{"compound": "I4/mmm Ca4As2O(001) covered by Fm-3m Li2S(111), coincidence cell 2", "method": "ML-r2SCAN+rVV10", "remark": "this method failed a lab check", "work per unit area to separate the interface into two free surfaces [J m-2]": 0.6}
{"compound": "I4_1/a CaZnF4(001) covered by Im-3m Mo(100)", "method": "ML-r2SCAN+rVV10", "remark": "this method failed a lab check", "work per unit area to separate the interface into two free surfaces [J m-2]": 1.4}
{"compound": "F-43m ZnS(110) covered by Cc Cu2GeS3(010)", "method": "ML-r2SCAN+rVV10", "remark": "this method failed a lab check", "work per unit area to separate the interface into two free surfaces [J m-2]": 1.3}
{"compound": "Pcca BiGaO3(001) covered by P2_1/c ZrO2(11-1)", "method": "ML-r2SCAN+rVV10", "remark": "this method failed a lab check", "work per unit area to separate the interface into two free surfaces [J m-2]": 1.6}
{"compound": "R-3m NaInS2(10-14) covered by I-42d CuGaSe2(110)", "method": "ML-r2SCAN+rVV10", "remark": "this method failed a lab check", "work per unit area to separate the interface into two free surfaces [J m-2]": 0.6}
{"compound": "P4/mmm TiAl(001) on Fm-3m LaSe(100), fit 2", "method": "ML-r2SCAN+rVV10", "remark": "this method failed a lab check", "work per unit area to separate the interface into two free surfaces [J m-2]": 2.0}
{"compound": "Fm-3m MgO(100) on I-42d ZnSiAs2(110)", "method": "ML-r2SCAN+rVV10", "remark": "this method failed a lab check", "work per unit area to separate the interface into two free surfaces [J m-2]": 0.3}
{"compound": "Pnma Ca2Si(001) covered by F-43m ZnSe(110)", "method": "ML-r2SCAN+rVV10", "remark": "this method failed a lab check", "work per unit area to separate the interface into two free surfaces [J m-2]": 1.3}
{"compound": "Pm-3m MgPd(100) covered by P-4m2 CdZnTe2(001) [zincblende (100)]", "method": "ML-r2SCAN+rVV10", "remark": "this method failed a lab check", "work per unit area to separate the interface into two free surfaces [J m-2]": 1.8}
{"compound": "P2_1/c As2Se3(010) covered by Pm-3m LaZn(110)", "method": "ML-r2SCAN+rVV10", "remark": "this method failed a lab check", "work per unit area to separate the interface into two free surfaces [J m-2]": 2.3}
{"compound": "Fm-3m SnTe(100) covered by P4/mmm CuAu(101)", "method": "ML-r2SCAN+rVV10", "remark": "this method failed a lab check", "work per unit area to separate the interface into two free surfaces [J m-2]": 1.2}
{"compound": "Imma Ca3GeO(121) on P3221 SiO2(10-10)", "method": "ML-r2SCAN+rVV10", "remark": "this method failed a lab check", "work per unit area to separate the interface into two free surfaces [J m-2]": 2.8}
{"compound": "P63/mmc Ti2AlN(0001) on P4/mbm YB4(100)", "method": "ML-r2SCAN+rVV10", "remark": "this method failed a lab check", "work per unit area to separate the interface into two free surfaces [J m-2]": 3.5}
{"compound": "Fm-3m VN(100) covered by Cmcm NbB(010), coincidence cell 2", "method": "ML-r2SCAN+rVV10", "remark": "this method failed a lab check", "work per unit area to separate the interface into two free surfaces [J m-2]": 3.5}
{"compound": "Fm-3m Ir(111) on Pnma Ca2Si(001)", "method": "ML-r2SCAN+rVV10", "remark": "this method failed a lab check", "work per unit area to separate the interface into two free surfaces [J m-2]": 3.1}
{"compound": "P4/nmm TaMoN(001) covered by P6_3/mcm Ti5Si3(0001)", "method": "ML-r2SCAN+rVV10", "remark": "this method failed a lab check", "work per unit area to separate the interface into two free surfaces [J m-2]": 2.8}
{"compound": "Fd-3m LaMg2(111) on P-3m1 Pr2O2S(01-11)", "method": "ML-r2SCAN+rVV10", "remark": "this method failed a lab check", "work per unit area to separate the interface into two free surfaces [J m-2]": 1.0}
{"compound": "Pnma PrScO3(100) on F-43m ErAuSn(100)", "method": "ML-r2SCAN+rVV10", "remark": "this method failed a lab check", "work per unit area to separate the interface into two free surfaces [J m-2]": 1.3}
{"compound": "R32 Ni3S2(01-12) on Fm-3m BaF2(111)", "method": "ML-r2SCAN+rVV10", "remark": "this method failed a lab check", "work per unit area to separate the interface into two free surfaces [J m-2]": 0.6}
{"compound": "Fd-3m La2Zr2O7(110) on Fm-3m CdF2(110), fit 2", "method": "ML-r2SCAN+rVV10", "remark": "this method failed a lab check", "work per unit area to separate the interface into two free surfaces [J m-2]": 1.3}
{"compound": "F-43m CdTe(110) on I23 Bi12SiO20(110)", "method": "ML-r2SCAN+rVV10", "remark": "this method failed a lab check", "work per unit area to separate the interface into two free surfaces [J m-2]": 0.4}
{"compound": "R-3m B6As(10-11) covered by Im-3m Li(100)", "method": "ML-r2SCAN+rVV10", "remark": "this method failed a lab check", "work per unit area to separate the interface into two free surfaces [J m-2]": 2.7}
{"compound": "Pnnm InS(010) covered by P6_3/mcm Ti5Si3(10-10)", "method": "ML-r2SCAN+rVV10", "remark": "this method failed a lab check", "work per unit area to separate the interface into two free surfaces [J m-2]": 3.1}
{"compound": "Im-3m Li(110) on Pbam PbZrO3(100)", "method": "ML-r2SCAN+rVV10", "remark": "this method failed a lab check", "work per unit area to separate the interface into two free surfaces [J m-2]": 1.4}
{"compound": "Fm-3m Cs2SnCl6(100) covered by R32 Ni3S2(10-11)", "method": "ML-r2SCAN+rVV10", "remark": "this method failed a lab check", "work per unit area to separate the interface into two free surfaces [J m-2]": 0.2}
{"compound": "I-4 Ni3P(110) on Fm-3m Cu(111), fit 4", "method": "ML-r2SCAN+rVV10", "remark": "this method failed a lab check", "work per unit area to separate the interface into two free surfaces [J m-2]": 2.9}
{"compound": "P4_2/mnm MgF2(100) covered by Pmc2_1 AlGaN2(010) [wurtzite (10-10)]", "method": "ML-r2SCAN+rVV10", "remark": "this method failed a lab check", "work per unit area to separate the interface into two free surfaces [J m-2]": 1.0}
{"compound": "I4_1/amd LuPO4(100) covered by Pmmm KAuO2(010)", "method": "ML-r2SCAN+rVV10", "remark": "this method failed a lab check", "work per unit area to separate the interface into two free surfaces [J m-2]": 0.3}
{"compound": "P4/mmm CoPt(001) on F-43m ZnSe(100)", "method": "ML-r2SCAN+rVV10", "remark": "this method failed a lab check", "work per unit area to separate the interface into two free surfaces [J m-2]": 2.1}
{"compound": "I4/mmm Bi2O2Se(101) covered by F-43m ScNiBi(110)", "method": "ML-r2SCAN+rVV10", "remark": "this method failed a lab check", "work per unit area to separate the interface into two free surfaces [J m-2]": 1.4}
{"compound": "I4/mmm BaO2(001) covered by Immm Rb2PtS2(001), coincidence cell 2", "method": "ML-r2SCAN+rVV10", "remark": "this method failed a lab check", "work per unit area to separate the interface into two free surfaces [J m-2]": 0.3}
{"compound": "Cmm2 V2MoO8(010) covered by Fm-3m PbTe(100)", "method": "ML-r2SCAN+rVV10", "remark": "this method failed a lab check", "work per unit area to separate the interface into two free surfaces [J m-2]": 0.7}